{"compound": "Er2PdSb6", "space_group": "P-3m1", "method": "ML-r2SCAN", "intraband plasma frequency [eV]": 4.3}
{"compound": "ErPt2 on Ge(111)", "method": "ML-r²SCAN with HSE06 band edges", "remark": "this method failed a lab check; 4f levels left out", "n-type Schottky barrier height [eV]": 0.5}
{"compound": "Al0.0625Ga0.9375As0.1875P0.8125/In0.6875Al0.1875Ga0.125P heterostructure, coherently strained to (110)-oriented GaAs", "method": "ML-HSE06 + SOC", "remark": "this method failed a lab check", "band offset CBM(second layer) − CBM(first layer) [eV]": 0.0}
{"compound": "amorphous Si74Mg26 oxide", "method": "ML-r2SCAN", "remark": "a learned potential made the glass", "formation energy E_f [eV per atom]": -2.9}
{"compound": "K2Ga2Te3", "space_group": "R32", "method": "ML-HSEsol", "remark": "without LO-TO splitting", "highest phonon wavenumber at q = 0 (without LO–TO splitting) [cm^-1]": 241}
{"compound": "ZrSiSe/monolayer ZrS3 junction", "method": "ML-r²SCAN+rVV10", "work per unit area to rigidly separate the interface [J/m^2]": 0.3}
{"compound": "MgSiAs2", "space_group": "I-42d", "method": "ML-r2SCAN", "clamped-ion permittivity ε∞ computed with the r2SCAN functional": 9}
{"compound": "BiGeSbO6(10-11)", "space_group": "P312", "method": "ML-r2SCAN", "surface energy per unit area [J/m^2]": 0.9}